ML-r²SCAN gives AlGeH3CO3 (space group R-3) a compression modulus of 28 GPa.

ML-r²SCAN gives La4Y3MgTe8 (space group R-3m) a resistivity ρ at 300 K of 52 μΩ-cm.

ML-r2SCAN+rVV10 with HSE06 band edges predicts that Ta(110) on a Si-terminated X1 oxyorthosilicate-structured La2SiO5(010) substrate has an n-type Schottky barrier height of 1.7 eV.

ML-r2SCAN with HSE06 band edges gives a TiZn2/InGaAs2(110) Schottky contact (remark: this method failed a lab check) an n-type Schottky barrier height of -0.2 eV.

ML-r2SCAN+U+rVV10 gives Cl3FrNi (space group P6_3/mmc) a predicted bandgap of 3.5 eV.

ML-r2SCAN+rVV10 with HSE06 band edges predicts that P4/mbm Mo3B2(100) on a R-3m CdCl2(0001) substrate (remark: this method failed a lab check) has an n-type Schottky barrier height of 0.4 eV.

ML-GGA-PBEsol predicts that Mn6FeGe3P3 (space group R3m) has a shear modulus G of 99 GPa.

ML-r2SCAN+U gives Na3O4 (space group Cmmm) a predicted bandgap of 0.1 eV.

ML-PBEsol with spin–orbit coupling predicts that FeCoGa4 (space group I4/mmm) has a resistivity ρ at 300 K of 35 μΩ-cm.

ML-r²SCAN predicts that Li5IrAg4 (space group P4/mmm) has a compression modulus of 57 GPa.

ML-HSE gives GaLiO4Si (space group Pc) an ε∞ of 2.6.

ML-r²SCAN predicts that a Ho/GaAs(110) Schottky contact has an interfacial energy of -3.5 J m⁻².

ML-r2SCAN+rVV10 with HSE06 band edges gives CuZn(110) on a scheelite-structured LiYF4(101) substrate an n-type Schottky barrier height of 4.1 eV.

ML-r2SCAN+rVV10 predicts that the Ir(111)/single-layer MoSi2N4 junction has an unrelaxed separation energy per unit area of 0.5 J m⁻².

ML-r2SCAN+rVV10 with HSE06 band edges predicts that AgMg(110) on a rock salt-structured SrO(001) substrate has an n-type Schottky barrier height of 1.9 eV.

ML-r2SCAN+rVV10 with HSE06 band edges predicts that Se on Zn's site in Zn2OSe (space group I-42d) (remark: further charges may be stable) has a charge-state transition level (+1/0) referenced to the VBM of 0.8 eV.